Output of a DFT surrogate for real and hypothetical materials:

ML-r2SCAN+U shifted to the HSE06 gap predicts that SrNi(CO3)2 [#148] has an onset of direct absorption at 1 per μm of 5.64 eV.

ML-r2SCAN shifted to the HSE06 gap gives K2CaO2 [#72] an onset of direct absorption at 1 per μm of 4.23 eV.

ML-r2SCAN+rVV10 shifted to the HSE06 gap gives ordered Rb1.5Li0.5Te [#115] an onset of direct absorption at 1 per μm of 2.86 eV.

ML-r2SCAN+rVV10 shifted to the HSE06 gap predicts that ordered In0.5Ga0.5Cl3 [#5] has an onset of direct absorption at 1 per μm of 5.09 eV.

ML-r2SCAN+rVV10 shifted to the HSE06 gap predicts that C3H6LiO7As [#2] has an onset of direct absorption at 1 per μm of 5.28 eV.

ML-r2SCAN shifted to the HSE06 gap gives Ba3Ta4O12F2 [#166] an onset of direct absorption at 1 per μm of 5.08 eV.

ML-r2SCAN shifted to the HSE06 gap predicts that ZnSiO3 [Cmc21] has an onset of direct absorption at 1 per μm of 5.85 eV.

ML-r2SCAN shifted to the HSE06 gap predicts that C9H16O [#144] has an onset of direct absorption at 1 per μm of 7.35 eV.

ML-r2SCAN+rVV10 shifted to the HSE06 gap predicts that YSbCl6 [C2] has an onset of direct absorption at 1 per μm of 4.49 eV.

ML-r2SCAN shifted to the HSE06 gap predicts that Li3Tm4In6Au3S18 [#43] has an onset of direct absorption at 1 per μm of 2.51 eV.

ML-r2SCAN+U shifted to the HSE06 gap gives Y4VCrCu2O12 [#10] an onset of direct absorption at 1 per μm of 2.47 eV.

ML-r2SCAN+U shifted to the HSE06 gap predicts that Dy2CoSiO6 [#148] has an onset of direct absorption at 1 per μm of 4.82 eV.

ML-r2SCAN shifted to the HSE06 gap gives K2NaNbO4 [#1] an onset of direct absorption at 1 per μm of 6.10 eV.

ML-r2SCAN shifted to the HSE06 gap predicts that LaTa14BiO24 [#31] has an onset of direct absorption at 1 per μm of 1.26 eV.

ML-r2SCAN+U shifted to the HSE06 gap predicts that Y2VNi5O10 [#1] has an onset of direct absorption at 1 per μm of 2.60 eV.

ML-r2SCAN shifted to the HSE06 gap gives Li3AgBr4 [#31] an onset of direct absorption at 1 per μm of 4.76 eV.

ML-r2SCAN shifted to the HSE06 gap gives Bi2O(PO4) [#2] an onset of direct absorption at 1 per μm of 3.12 eV.

ML-r2SCAN+rVV10 shifted to the HSE06 gap gives Ca8Mn5P3S19 [#84] an onset of direct absorption at 1 per μm of 2.48 eV.

ML-r2SCAN shifted to the HSE06 gap predicts that IrO2H [#166] has an onset of direct absorption at 1 per μm of 3.37 eV.

ML-r2SCAN shifted to the HSE06 gap gives Ra2USnO6 [#225] an onset of direct absorption at 1 per μm of 2.88 eV.

ML-r2SCAN shifted to the HSE06 gap gives TlBrReF6 [#71] an onset of direct absorption at 1 per μm of 3.62 eV.

ML-r2SCAN shifted to the HSE06 gap predicts that Ba2NbAlO6 [#12] has an onset of direct absorption at 1 per μm of 4.71 eV.

ML-r2SCAN+U shifted to the HSE06 gap gives CuBiO(AsO4) [Pnma] an onset of direct absorption at 1 per μm of 3.91 eV.

ML-r2SCAN+rVV10 shifted to the HSE06 gap predicts that Fr4HgAs2 [#166] has an onset of direct absorption at 1 per μm of 1.74 eV.

ML-r2SCAN+rVV10 shifted to the HSE06 gap gives KNa5I6 [#12] an onset of direct absorption at 1 per μm of 4.76 eV.

ML-r2SCAN+rVV10 shifted to the HSE06 gap predicts that Ra2TeSe2 [#139] has an onset of direct absorption at 1 per μm of 2.46 eV.

ML-r2SCAN shifted to the HSE06 gap gives In5Se5Br [#31] an onset of direct absorption at 1 per μm of 1.55 eV.

ML-r2SCAN+U shifted to the HSE06 gap predicts that CsTiP2O7 [#14] has an onset of direct absorption at 1 per μm of 3.43 eV.

ML-r2SCAN shifted to the HSE06 gap gives PoP2O6 [Pmna] an onset of direct absorption at 1 per μm of 4.23 eV.

ML-r2SCAN shifted to the HSE06 gap predicts that Cu2CdGeSe2Te2 [C2] has an onset of direct absorption at 1 per μm of 0.77 eV.

ML-r2SCAN shifted to the HSE06 gap gives Li4PbCrO6 [C2] an onset of direct absorption at 1 per μm of 2.66 eV.

ML-r2SCAN shifted to the HSE06 gap predicts that Sr2BiSc11O20 [#8] has an onset of direct absorption at 1 per μm of 4.62 eV.